# Values estimated by a neural network for materials that may not exist

[ML-HSE] hexagonal SmPuO2Br (space group P63mc) (remark: 4f levels left out): estimated VBM–CBM gap = 0.73 eV
[ML-HSE] cubic Na4Ag2SbAs (space group Fm-3m): estimated VBM–CBM gap = 0.87 eV
[ML-HSE06+D3] tetragonal Cu2BeSiTe4 (space group I-42m): estimated VBM–CBM gap = 0.82 eV
[ML-HSE] CsRbCo2Br8 (space group P-1): estimated VBM–CBM gap = 2.03 eV
[ML-HSE06+D3] rhombohedral CoNb2Se2S4 (space group R3m): estimated VBM–CBM gap = 0.00 eV
[ML-HSE] monoclinic Au2Fe6Be11 (space group Cm): estimated VBM–CBM gap = 0.00 eV
[ML-HSE] orthorhombic C10H10BBr2F4Mo (space group Pmmn): estimated VBM–CBM gap = 2.42 eV
[ML-HSE] monoclinic TiP4O12 (space group C2/c): estimated VBM–CBM gap = 4.27 eV
[ML-HSEsol] triclinic Mn2Zn2CrSiAg2O11 (space group P-1): estimated VBM–CBM gap = 2.22 eV
[ML-HSE] monoclinic ordered Cs0.5Rb0.5Bi (space group P21): estimated VBM–CBM gap = 0.75 eV
[ML-HSE] Na2AuPO4 (space group Pmn21): estimated VBM–CBM gap = 3.33 eV
[ML-HSE] monoclinic Ni(Co2H2N9)2·4H2O (space group P21/c): estimated VBM–CBM gap = 3.37 eV
[ML-GW (G0W0 from HSE06)] Hf3ThTi4O16 (space group I-42d): estimated VBM–CBM gap = 5.40 eV
[ML-HSE] MnTa2(V2O7)3 (space group P21/c): estimated VBM–CBM gap = 2.21 eV
[ML-HSE] monoclinic K6Ti2Al6Te9S9 (space group C2/m): estimated VBM–CBM gap = 1.59 eV
[an ML model of an optimally tuned hybrid with spin-orbit coupling] monoclinic tribarium diarsenide (Ba3As2) (space group P2): estimated VBM–CBM gap = 1.20 eV